Output of a DFT surrogate for real and hypothetical materials (not first-principles results)

Ca7(CN2)3F8 in C2/m, (20-1) surface, from the bulk band edges / ML-HSE06 / ionization potential: 6.1 eV
NaOH (sodium hydroxide) in Cmc21, (110) surface plane, from the bulk band edges / ML-r2SCAN / ionization potential: 5.0 eV
InTe in P63/mmc, (0001) surface, from the bulk band edges / ML-r²SCAN+rVV10 / ionization potential: 4.9 eV
CuSbOSe in Aem2, (110) surface plane, from the bulk band edges / ML-r2SCAN / ionization potential: 4.8 eV
Li6GePbO7 in P1, (101) surface plane, from the bulk band edges / ML-HSE06 / ionization potential: 6.8 eV
Sc2LiNaS4O16 in C2/m, (110) surface plane, from the bulk band edges / ML-r2SCAN / ionization potential: 8.5 eV
CeCaRb2O4 in P2/m, (111) surface plane, from the bulk band edges / ML-HSE06 / ionization potential: 4.5 eV
NiF2 in Fm-3m, (221) surface, from the bulk band edges / ML-r2SCAN / ionization potential: 8.1 eV
Tl3Ta3SrBa2O13 in P222, (111) surface plane, from the bulk band edges / ML-r2SCAN / ionization potential: 4.8 eV
AlCaFrF6 in Imma, (013) surface plane, from the bulk band edges / ML-HSE06 / ionization potential: 9.5 eV
Fe2S3 (ferric sulfide) in Pbcn, (010) surface plane, from the bulk band edges / ML-HSE06 / ionization potential: 6.3 eV
GaFrCl4 in Pnma, (001) surface plane, from the bulk band edges / ML-HSE06 / ionization potential: 8.5 eV